Neural-network predictions for real and hypothetical materials (not simulated directly)

ML-HSE06 predicts that melt-quenched amorphous 37.6Al₂O₃·22.4La₂O₃·40SiO₂ (remark: a learned potential made the glass) has an estimated Eg including tail states of 5.5 eV.